| Compound | Space group | Theory | Bulk modulus [GPa] |
|---|---|---|---|
| Ti$_2$HfC$_2$ | P$\bar{3}$m1 | ML-r²SCAN+D4 | 161 |
| MnNi3P | P4/nmm | ML-r2SCAN meta-GGA | 177 |
| NdAc$_7$O$_8$Te$_4$ | P2$_1$/m | ML-r2SCAN meta-GGA | 67 |
| NaLuCr$_2$O$_8$ | Pnma | ML-r2SCAN meta-GGA | 47 |
| Sr$_{16}$HgHf$_7$O$_{32}$ | P2/m | ML-r²SCAN+rVV10 | 121 |
| KLiNdNbO5 | P4/nmm, tetragonal | ML-r²SCAN+rVV10 | 93 |
| CaScIn$_2$Zn | I$\bar{4}$m2 | ML-r2SCAN meta-GGA | 55 |
| UCo$_2$Pt | P4/mmm | ML-r2SCAN meta-GGA | 178 |
| ZnIn$_3$AsSe$_4$ | Cmce | ML-r²SCAN+rVV10 | 35 |
| Zr$_2$TaC$_3$ | Immm | ML-r2SCAN meta-GGA | 269 |
| YAg$_2$Pd$_9$ | R$\bar{3}$m | ML-r2SCAN meta-GGA | 149 |
| K18Ac3Ru2O13 | C2/m | ML-r2SCAN meta-GGA | 22 |
| NbVFeNiO$_8$ | P$\bar{1}$ | ML-r²SCAN+U | 143 |
| Ca$_3$Ir$_5$ | I4/m | ML-r2SCAN meta-GGA | 137 |
| Np$_2$Sr$_2$Si$_2$N | C2/m | ML-r2SCAN meta-GGA | 55 |
| CaIn$_4$S$_7$ | Pmn2$_1$ | ML-r2SCAN meta-GGA | 17 |